the Zr3Al3C5(0001) [P63/mmc]/B4C(010) [Cm] interface was studied in ML-r2SCAN+rVV10 with HSE06 band edges (remark: this method failed a lab check), where its Schottky barrier height for electrons equals 2.38 eV.
Within ML-r2SCAN+rVV10 with HSE06 band edges, the Re(0001) [P63/mmc]/MgGeO3(11-1) [C2/c] interface (remark: this method failed a lab check) is found to have a Schottky barrier height for electrons of 0.84 eV.